# Surrogate-model predictions for known or invented materials (not calculations)

formula; symmetry; system; method; remark; result
InGaO3 (indium gallium oxide); No. 73; -; ML-r²SCAN; -; electronic part of the relative permittivity at the r²SCAN level 4.07
LaSc4Al2N7 (lanthanum scandium aluminum nitride); No. 2; -; ML-r²SCAN; -; ΔHf -1.76 eV/atom
MnTa4C2S4; No. 10; (001) facet; ML-r²SCAN; -; DFT-r2SCAN adsorption energy of atomic fluorine -1.02 eV
LaCo9Si4 (lanthanum cobalt silicide); No. 140; (112) facet; ML-r²SCAN; -; E_vac − EF 3.84 eV
DyGaO3; R-3c; -; ML-PBE0; -; static k value 29.6
NaSc6Te8As2; No. 166; -; ML-optB86b-vdW; -; predicted VBM–CBM gap 0.00 eV
aluminum nitride/Mg0.0625Cd0.1875Zn0.75O heterojunction on GaN(0001); -; -; ML-HSE06 + spin-orbit coupling; this method failed a lab check; valence band offset Ev(AlN) − Ev(Mg0.0625Cd0.1875Zn0.75O) -0.62 eV
C8H4N2S2; No. 14; V_N⁰, nitrogen chemical potential at its upper limit; ML-r²SCAN; -; E_form 1.65 eV
Zr-Ta-Ga compound ZrTaGa4; No. 12; -; ML-r²SCAN; -; Drude plasma frequency 4.53 eV
RbCr(SeO4)2; No. 147; V_O⁰, oxygen chemical potential at its upper limit; ML-r²SCAN; -; E_form 1.51 eV
GaAs0.25Sb0.75/Al0.5Ga0.5As on GaAs(001); -; -; ML-HSE06 + spin-orbit coupling; this method failed a lab check; valence band offset Ev(GaAs0.25Sb0.75) − Ev(Al0.5Ga0.5As) 1.23 eV
NiBiB (nickel bismuth boride); No. 216; (110) facet; ML-r²SCAN; -; E_vac − EF 4.14 eV
non-crystalline Se84Sb10Ge6; -; -; ML-r2SCAN with HSE06's shift; "a learned potential made the glass; this method failed a lab check"; predicted optical gap E_opt from Tauc extrapolation 1.41 eV
In3SrNi8Zn4Ge8; No. 99; -; ML-r2SCAN+rVV10; -; predicted VBM–CBM gap 0.00 eV
non-crystalline Si0.45Al0.36La0.19O0.88N0.56; -; -; ML-HSE; a learned potential made the glass; predicted Eg (with band tails) 4.15 eV
indium arsenide/Hg0.1875Mg0.8125Se0.875Te0.125 heterojunction on GaSb(110); -; -; ML-HSE06 + spin-orbit coupling; this method failed a lab check; conduction band offset Ec(Hg0.1875Mg0.8125Se0.875Te0.125) − Ec(InAs) 0.80 eV
Ho2Si3O9; No. 176; Zr_Ho; ML-r2SCAN with HSE06 band edges; "further charges may be stable; 4f levels left out"; ε(0/−1) − Ev 6.45 eV
Fm-3m Al(110) on Cmcm InI(010); -; -; ML-r2SCAN+rVV10 with HSE06 band edges; this method failed a lab check; electron injection barrier 0.63 eV
SiGe(110) covered by PdZn; -; -; ML-r2SCAN with HSE06 band edges; this method failed a lab check; electron injection barrier 0.71 eV
diamond(111) covered by gadolinium monosilicide; -; -; ML-r²SCAN; -; interface energy per unit area 3.15 J m⁻²
non-crystalline In2O3–SiO2–WO3 (34.2 mol% In2O3, 36.2 mol% SiO2, 29.5 mol% WO3); -; -; ML-r2SCAN+rVV10; a learned potential made the glass; ρ 5.63 g/cm^3
potassium arsenide (0001)/beryllium oxide (0001)A heterojunction; -; -; ML-r2SCAN+rVV10 with HSE06 band edges; -; valence band offset Ev(K3As) − Ev(BeO) 4.40 eV
Mg3MoO6 (magnesium molybdenum oxide); No. 146; -; ML-r²SCAN; without LO-TO splitting; top zone-centre optical mode 793 1/cm
AlGaSb2(001) covered by cobalt aluminide; -; -; ML-r²SCAN; -; interface energy per unit area 1.23 J m⁻²
MgTiN2 (magnesium titanium nitride); No. 26; (010) facet; ML-r2SCAN+rVV10; -; surface formation energy 1.59 J m⁻²
Mn-Ga-Co-Ni compound Mn5Ga14CoNi3; No. 115; -; ML-r²SCAN; -; modulus of rigidity 52 GPa
La6Ni4Te8H12Br5; No. 147; -; ML-r2SCAN+rVV10; -; K0 31.1 GPa
Au-Zn-Al compound Au8Zn2Al; No. 12; -; ML-r²SCAN; -; bulk resistivity at room temperature 10.8 μΩ-cm
largely disordered LaSr on an a-Al2O3 substrate; -; -; ML-r²SCAN; a learned potential made the glass; unrelaxed W_sep 3.42 J m⁻²
NbAm2N3 (niobium americium nitride); No. 71; V_N⁰, nitrogen chemical potential at its upper limit; ML-r²SCAN; -; E_form 2.58 eV
B3Bi2In; Cmcm; (010) surface; ML-GGA-PBEsol; -; E_vac − EF 4.00 eV
amorphous Ba43Nb27Hf20Ta10 oxide; -; -; ML-r2SCAN with HSE06's shift; "a learned potential made the glass; this method failed a lab check"; predicted optical gap E_opt from Tauc extrapolation 4.89 eV